Estimates, from a fitted model

Room-temperature ML-estimated total thermal conductivity of KVBi: 3.0 W m⁻¹ K⁻¹
This thesis concerns Ca0.4Mg0.6F2, which has an ML-estimated total thermal conductivity of 3.59 W/m·K.